- W(110)–NaCl(110) (rock salt structure) interface: ML-r2SCAN+rVV10 with HSE06 band edges Ec − EF at the interface 2.1 eV
- Cu(111)–SiO2(111) (α-cristobalite structure) interface: ML-r2SCAN+rVV10 with HSE06 band edges Ec − EF at the interface 4.8 eV
- Al3Sc(111) on MgWO4(010) (wolframite structure): ML-r2SCAN+rVV10 with HSE06 band edges Ec − EF at the interface 0.5 eV
- AgMg(110) on BaO(110) (rock salt structure): ML-r2SCAN+rVV10 with HSE06 band edges Ec − EF at the interface 0.4 eV
- Ir(001)–YOF(0001) (rhombohedral oxyfluoride structure) interface: ML-r2SCAN+rVV10 with HSE06 band edges Ec − EF at the interface 4.0 eV
- Ce(001)–La2SiO5(−101) (X1 oxyorthosilicate structure) interface: ML-r2SCAN+rVV10 with HSE06 band edges Ec − EF at the interface 1.5 eV
- CuPd(110)–Ti-terminated CaTiO3(010) (orthorhombic perovskite structure) interface: ML-r2SCAN+rVV10 with HSE06 band edges Ec − EF at the interface 0.7 eV
- Cd(0001)–LiF(001) (rock salt structure) interface: ML-r2SCAN+rVV10 with HSE06 band edges Ec − EF at the interface 5.9 eV